This document contains no calculations or measurements, only machine-learned estimates of what each named method would give. Some random noise has been added.

The table lists the ML-DFT-r2SCAN work of separation after relaxation for the Pt3Sn (111)/AlF3 (01-12) interface with B at 0.80 monolayer coverage (remark: not checked against measurements) as 0.0 J/m2.
For a W–Mo defect pair (W_{i}–Mo_{Ti}) in rutile TiO2, ML-DFT-HSE06 gives the binding energy Eb for neutral pair from neutral constituents (energy cost of separating the pair) as 2.6 eV.
For a system consisting of Cl on the O site complexed with an interstitial S atom in alpha-Al2O3, the ML-DFT-HSE06 association energy (neutral defects, positive means attraction) is 3.6 eV.
For B at an interstitial site held at a vacancy whose nearest neighbours include three Be in silicon (remark: all defects neutral), we find the ML-DFT-HSE06 interstitial-to-cluster binding energy to be about 2.9 eV.
As for a Mn–P defect pair (Mnᵢ–P_{Ge}) in zinc-blende SiGe (ordered arrangement of the alloy atoms), the binding energy (positive if they attract) (between neutral defects) with ML-DFT-HSE06 comes out at about 0.5 eV.
The ML-DFT-HSE06 result for the pairing energy for neutral pair from neutral constituents (> 0 is attractive) of a silver substitutional adjacent to an oxygen substitutional in diamond-cubic Ge is about 1.4 eV.
According to ML-DFT-HSE06, the binding energy (positive if they attract) (between neutral defects) for a complex of substitutional Re and substitutional Pt (Re_Si–Pt_Si) in diamond cubic Si (Fd3̄m, No. 227) equals 0.6 eV.
Within the ML-DFT-r2SCAN approximation, the solute segregation energy (energy with the dopant at its preferred interface site less that with it in the semiconductor) for an extra Li atom between lattice sites at the interface of amorphous Y0.8Sr0.2O1.4 on Si (001) (remark: an idealized interface; a learned potential made the glass) takes the value about -0.9 eV.
